Approximate values from a learned model for known or invented materials (not calculations):

| Formula | Theory | Remark | ΦBn [eV] |
|---|---|---|---|
| 1L BiOCl in contact with In(001) | ML-r2SCAN+rVV10 with HSE06 band edges | this method failed a lab check | -0.29 |